ML-r2SCAN predicts that ScLa4Fe5 (space group P4/mmm) has a ρ × λ (worst axis) of 34.2 ×10⁻¹⁶ Ω m².
ML-r2SCAN gives the magnesium gold germanide MgAu6Ge (space group I4/mmm, tetragonal) a largest intraband plasma frequency of 6.60 eV.
ML-r2SCAN gives AsON (space group I2_12_12_1, orthorhombic) a valence-band density-of-states effective mass of 2.81 m_0.
ML-r2SCAN gives BaPd2Au10 intermetallic (space group Fmmm, orthorhombic) a resistivity scaling figure of merit ρλ for the best axis of 16.9 ×10⁻¹⁶ Ω m².
ML-r2SCAN+rVV10 predicts that CaN2Br2 (space group C2/m, monoclinic) has a cohesive energy (E_coh) of 4.33 eV/atom.
ML-r2SCAN gives the hafnium cobalt silver boride Hf2Co5AgB2 (space group P4/mbm, tetragonal) a CIELAB lightness L* of 77.5.
ML-r2SCAN predicts that the calcium rhodium indium arsenide Ca2Rh5InAs2 (space group P4/mbm, tetragonal) has a density of 8.41 g/cc.
ML-r2SCAN gives the barium yttrium silver fluoride Ba3Y5Ag10F2 (space group Cmmm, orthorhombic) a ρ × λ (worst axis) of 43.4 ×10⁻¹⁶ Ω m².
ML-r2SCAN predicts that Fe3Ni12Ga (space group P4/mmm) has a lowest plasma frequency ω_p of 4.71 eV.
ML-r2SCAN gives Dy6Nb3ZnInS10 (space group R3m, rhombohedral) an imaginary part of the interband dielectric function at 5 eV of 6.66.
ML-r2SCAN gives Mn3GaSiPRu4 (space group I4mm, tetragonal) an imaginary part of the interband dielectric function at 0.75 eV of 25.7.
ML-r2SCAN+rVV10 with HSE06 band edges predicts that Amm2 La4O4Se3(100) on F-43m AlSb(100) has a barrier height for electrons going from AlSb to La4O4Se3 of -0.64 eV.
ML-r2SCAN predicts that Er2F2Au (space group P4/mbm, tetragonal) has a real relative permittivity (n² − k²) at 633 nm of -0.7.
ML-r2SCAN+U and HSE06 predicts that the lanthanum cobalt tin oxide La2CoSnO6 (space group P2_1/c, monoclinic) has an absolute infrared intensity of the most intense band of 1037 km/mol.
ML-r2SCAN predicts that the cesium bismuth vanadium oxide Cs3Bi2V3O12 (space group Cc, monoclinic) has a valence-band density-of-states effective mass of 9.4 m_0.
ML-r2SCAN gives the zinc manganese tungsten nitride ZnMn2WN4 (space group Pmn2_1, orthorhombic) a magnetization of 0.000 T.